Approximate values from a learned model for possibly hypothetical materials (not calculations):

Formula & Case & Method & HSE06 adsorption energy of H [eV] \\
\hline
thortveitite-type cadmium pyrovanadate & (20-1) surface & an ML model of the study of adsorption in HSE06 (starting from r2SCAN's structures) & -0.2 \\